HfO2 with an InTc overlayer, with 7 O/nm² at the interface | ML-r2SCAN (remark: a learned potential made the glass; this method failed a lab check) | effective metal work function 4.73 eV
Ba2Ir2GeSi (space group P4mm, #99) | ML-r2SCAN+rVV10 | bulk modulus 35.0 GPa
CaCu2Zn (space group P63/mmc), (21-30) surface | ML-r2SCAN | electron work function 3.38 eV
Cs(O2)4 (space group P1, #1) | ML-r2SCAN+rVV10 | hole effective mass mp* 3.3 m_0
NiO(100)/BaZrO3(100) heterostructure | ML-r2SCAN+rVV10 with HSE06 band edges | VBO (NiO relative to BaZrO3) 1.09 eV
AgCuCdSiS4 (space group I-4, #82), Cd vacancy, optimal growth conditions for forming the defect | ML-r2SCAN with HSE06 band edges (remark: further charges may be stable) | formation energy (EF = Eg/2) 0.80 eV
TiAl(101) on a corundum-type In2O3(01−12) substrate | ML-r2SCAN+rVV10 with HSE06 band edges | Schottky barrier Φn -0.66 eV
Zn3BeTe4 (space group I-42m, #121), P incorporated on the Te sublattice | ML-HSE06 (remark: further charges may be stable) | trap level Et − Ev (0/-) 0.11 eV
Ti2MoCo (space group Fm-3m, #225) | ML-r2SCAN | ωp 5.09 eV
CrCo2Pd9 (space group P4/mmm) | ML-r2SCAN | ωp 4.47 eV
W(110) on a LaPO4(010) substrate | ML-r2SCAN+rVV10 (remark: this method failed a lab check) | ideal work of separation 0.87 J/m^2
a-TiO2-MgO-TeO2 (34 mol% MgO and 13 mol% TeO2, balance TiO2) | ML-HSE06 (remark: a learned potential made the glass) | predicted Eg (with band tails) 3.85 eV
RbNaLu2O4 (space group P6_3/mmc, #194), O vacancy | ML-HSE06 (remark: further charges may be stable) | trap level Et − Ev (+/0) 4.05 eV
Nb2WO5I6 (space group C2, #5), O vacancy | ML-HSE06 (remark: further charges may be stable) | trap level Et − Ev (0/-) 1.07 eV
TiIr2 (space group Immm, #71), neutral Ti vacancy, under titanium-rich conditions | ML-r2SCAN | formation enthalpy 3.93 eV
amorphous Al41In32Sn27 oxide | ML-r2SCAN (remark: a learned potential made the glass) | static relative permittivity 12.8
Wadsley–Roth Nb9VO25, vanadium self-interstitial, optimal growth conditions for forming the defect | ML-r2SCAN with HSE06 band edges (remark: further charges may be stable) | formation energy (EF = Eg/2) -1.81 eV
GaAsSb (93.75% Sb)/GaSb heterojunction on a (001) InP substrate | ML-HSE06 + spin-orbit coupling (remark: this method failed a lab check) | VBO (GaAs0.0625Sb0.9375 relative to GaSb) -0.05 eV
Al0.75Ga0.25As0.9375P0.0625/In0.1875Ga0.8125As0.75Sb0.25 heterojunction on a (001) GaAs substrate | ML-HSE06 + spin-orbit coupling (remark: this method failed a lab check) | CBO (In0.1875Ga0.8125As0.75Sb0.25 relative to Al0.75Ga0.25As0.9375P0.0625) -0.31 eV
Sc3SnSe2 (space group C2/m) | ML-r2SCAN | resistivity ρ at 300 K 30.0 μΩ-cm
Cs3Fe2GaO6 (space group P2_1, #4) | ML-HSE06 | predicted E_gap 4.42 eV
TaW2Ga (space group I41/amd), (112) surface | ML-r2SCAN | surface energy per unit area 2.68 J/m^2
Mg5Ir6Ag4Si16 (space group F-43m, #216) | ML-r2SCAN, quasi-harmonic to first order | mean linear thermal expansion coefficient at 300 K from r2SCAN 9.7 ppm/K
Mg7YPd8 (space group Pmm2, #25) | ML-r2SCAN | plasma energy ħω_p (r2SCAN) 5.08 eV